Rough figures, taken from calculations and perturbed at random

beta-Si3N4, Mg on Si's site next to Mg on Si's site by approximate HSE06 (remark: the host may rearrange around Mg_Si–Mg_Si(0)) → fixed-charge binding energy for Mg_Si(0) + Mg_Si(0) → Mg_Si–Mg_Si(0) 1.34 eV